* Ag₂BeSnS₄ (Pnc2, #30): ML-r2SCAN+rVV10 and r2SCAN electron effective mass including polaronic renormalisation 0.224 m₀
* Sr₂₄CeHf₅O₃₆ (P-3, #147): ML-DFT (r2SCAN) electron effective mass including polaronic renormalisation 14.0 m₀
* pyrochlore Tb₂Zr₂O₇: ML-DFT (r2SCAN) electron effective mass including polaronic renormalisation 1.18 m₀
* Ag₅AuF₈ (I-4, #82): ML-DFT (r2SCAN) electron effective mass including polaronic renormalisation 8.7 m₀
* Ga₃BP₄ (P-43m, #215): ML-DFT (r2SCAN) electron effective mass including polaronic renormalisation 0.371 m₀
* AgMg3InS5 (P1): ML-DFT (r2SCAN) electron effective mass including polaronic renormalisation 0.313 m₀
* BaCd₃Sn₂O₉ (C2/c, #15): ML-DFT (r2SCAN) electron effective mass including polaronic renormalisation 0.44 m₀
* wurtz-stannite Li₂CdSnS₄: ML-DFT (r2SCAN) electron effective mass including polaronic renormalisation 0.354 m₀